compound & space group & case & method & remark & result \\
\hline
SiC & F-43m & Mg on C's site & an ML model of the study of a defect (r2SCAN, against HSE06's band edges, with one trapped carrier's self-interaction removed) & further charges may be stable & energy of formation of the defect with the Fermi energy at the gap centre, in the growth limit that favours it 6.74 eV \\
Ga$_4$Te$_3$AsP & R3m & arsenic self-interstitial (As$_{\mathrm{i}}$), growth conditions most conducive to defect formation & ML-r2SCAN with HSE06 band edges & further charges may be stable & defect formation energy at mid-gap 2.61 eV \\
CoP2 & P21/c & C on P's site, in the growth that favours it most & ML-r2SCAN with HSE06 band edges & further charges may be stable & defect formation energy at mid-gap 2.92 eV \\
Be3Ga2P4 & C2/c & Ga on P's site, in the growth that favours it most & ML-r2SCAN with HSE06 band edges & further charges may be stable & defect formation energy at mid-gap 2.04 eV \\
MgAl2S4 & Pnma & As on S's site, in the growth that favours it most & ML-r2SCAN with HSE06 band edges & further charges may be stable & defect formation energy at mid-gap 1.38 eV \\
SrSiO3 & P-1 & P on Si's site, in the growth that favours it most & ML-r2SCAN with HSE06 band edges & further charges may be stable & defect formation energy at mid-gap 0.10 eV \\
CsAsTe$_2$ & P2$_1$/c & substitutional nitrogen impurity at the tellurium site (N$_{\mathrm{Te}}$), growth conditions most conducive to defect formation & ML-r2SCAN+rVV10 with HSE06 band edges & further charges may be stable & defect formation energy at mid-gap 3.08 eV \\
Na4PbO4 & P-1 & interstitial O, in the growth that favours it most & ML-r2SCAN with HSE06 band edges & further charges may be stable & defect formation energy at mid-gap 1.72 eV \\